Estimates for ideal, clean interfaces

Within surrogate r2SCAN+rVV10, a tantalum nitride (10-10) (P-62m)/calcium cyanamide (01-12) stack (remark: this method failed a lab check: work of separation) is found to have a work per unit area to separate the interface into two free surfaces of 1.99 J/m^2.
a HfMo2 (100)/Sr2ZnN2 (001) stack was studied in surrogate r2SCAN+rVV10 (remark: this method failed a lab check: work of separation), where its work per unit area to separate the interface into two free surfaces equals 3.03 J/m^2.
Within surrogate r2SCAN+rVV10, Cmcm NiB(010) on F-43m YPtSb(100) (remark: this method failed a lab check: work of separation) is found to have a work per unit area to separate the interface into two free surfaces of 2.31 J/m^2.
a lanthanum yttrium oxide (100)/potassium telluride (110) stack was studied in surrogate r2SCAN+rVV10, where its work per unit area to separate the interface into two free surfaces equals 0.94 J/m^2.
P213 RhSi(110) on Pm-3m Ti3AlN(110) was studied in surrogate r2SCAN+rVV10, where its work per unit area to separate the interface into two free surfaces equals 4.41 J/m^2.
Within surrogate r2SCAN+rVV10, a palladium monotelluride (10-10)/copper indium diselenide (110) stack (remark: this method failed a lab check: work of separation) is found to have a work per unit area to separate the interface into two free surfaces of 0.75 J/m^2.
a Si2CN4 (100)/zinc-blende boron nitride (100) stack was studied in surrogate r2SCAN+rVV10, where its work per unit area to separate the interface into two free surfaces equals 1.97 J/m^2.
Within surrogate r2SCAN+rVV10, an iron platinum (001)/silicon diselenide (100) stack (remark: this method failed a lab check: work of separation) is found to have a work per unit area to separate the interface into two free surfaces of 2.07 J/m^2.
P-3m1 Sb2Te(0001) on P63/mcm Ti5Si3(10-11) was studied in surrogate r2SCAN+rVV10, where its work per unit area to separate the interface into two free surfaces equals 2.28 J/m^2.
a TmIn3 (111)/Cu3Sn (100) stack was studied in surrogate r2SCAN+rVV10, where its work per unit area to separate the interface into two free surfaces equals 1.87 J/m^2.
Fm-3m Pt(100) on I4/m XeIF7(001) was studied in surrogate r2SCAN+rVV10 (remark: this method failed a lab check: work of separation), where its work per unit area to separate the interface into two free surfaces equals 0.3 J/m^2.
P41212 TeO2(101) on P63/m LaBr3(11-20) was studied in surrogate r2SCAN+rVV10, where its work per unit area to separate the interface into two free surfaces equals 0.2 J/m^2.
Within surrogate r2SCAN+rVV10, a titanium hydride (112)/erbium (0001) stack is found to have a work per unit area to separate the interface into two free surfaces of 2.56 J/m^2.
Within surrogate r2SCAN+rVV10, cobalt aluminide (110)/B-ended CuAl2-structured ditungsten boride (001) (remark: this method has passed no lab check, and failed one on pairs that react) is found to have a reversible work per unit area to separate the interface into two free surfaces of 4.27 J/m^2.
Within surrogate r2SCAN+rVV10, a rhodium (100)/RbYS2 (0001) stack (remark: this method failed a lab check: work of separation) is found to have a work per unit area to separate the interface into two free surfaces of 0.39 J/m^2.
Within surrogate r2SCAN+rVV10, P4/mmm CoPt(101) on Im-3m Li(110) is found to have a work per unit area to separate the interface into two free surfaces of 2.69 J/m^2.
Within surrogate r2SCAN+rVV10, a Ti3InN (111)/PdCu3 (111) stack is found to have a work per unit area to separate the interface into two free surfaces of 3.61 J/m^2.
Within surrogate r2SCAN+rVV10, a LaRh2 (110)/NbIr3 (100) stack is found to have a work per unit area to separate the interface into two free surfaces of 4.38 J/m^2.
a copper (111)/cesium (100) stack was studied in surrogate r2SCAN+rVV10, where its work per unit area to separate the interface into two free surfaces equals 0.78 J/m^2.
a scandium monogermanide (111)/barium trisulfide (100) stack was studied in surrogate r2SCAN+rVV10 (remark: this method failed a lab check: work of separation), where its work per unit area to separate the interface into two free surfaces equals 1.57 J/m^2.
Within surrogate r2SCAN+rVV10, a Pt2B (0001)/silver(III) oxide (010) stack (remark: this method failed a lab check: work of separation) is found to have a work per unit area to separate the interface into two free surfaces of 3 J/m^2.
a zinc telluride (110)/As2SO6 (001) stack was studied in surrogate r2SCAN+rVV10, where its work per unit area to separate the interface into two free surfaces equals 0.23 J/m^2.
Within surrogate r2SCAN+rVV10, Al3Sc (111)/Si-ended A15-structured trimolybdenum silicide (110) (remark: this method has passed no lab check, and failed one on pairs that react) is found to have a reversible work per unit area to separate the interface into two free surfaces of 2.74 J/m^2.
Within surrogate r2SCAN+rVV10, Pn-3m SiC2N4(111) on P-3m1 SnS2(0001) is found to have a work per unit area to separate the interface into two free surfaces of 0.37 J/m^2.